Values estimated by a neural network for possibly hypothetical materials (not calculations)

trigonal Ca5S6SeTi [#164] by ML-r2SCAN+rVV10 -> vibrational free energy (1000 K) -339 meV/atom
hexagonal Ca2HfO15RaSi5 [#188] by ML-r²SCAN -> vibrational free energy (1000 K) -174 meV/atom
tetragonal Mo3Nb2Ta [#123] by ML-r²SCAN -> vibrational free energy (1000 K) -367 meV/atom
trigonal Au4Bi9Pt2Sb [#143] by ML-r2SCAN+rVV10 -> vibrational free energy (1000 K) -586 meV/atom
KV(SbSe4)2 [Amm2] by ML-r2SCAN+U -> vibrational free energy (1000 K) -486 meV/atom
triclinic LaO8SnW2 [#2] by ML-r²SCAN -> vibrational free energy (1000 K) -252 meV/atom
triclinic C3HfHgTi3 [#1] by ML-r²SCAN -> vibrational free energy (1000 K) -233 meV/atom
orthorhombic Ba2MgNP [#36] by ML-r2SCAN+rVV10 -> vibrational free energy (1000 K) -383 meV/atom